C12H8N2O7Pb (space group No. 9)
functional: ML-r2SCAN+rVV10
m_h*: 9.1 m₀

Ti4CoGe2 (space group Cmcm)
functional: ML-r2SCAN
modulus of rigidity: 74 GPa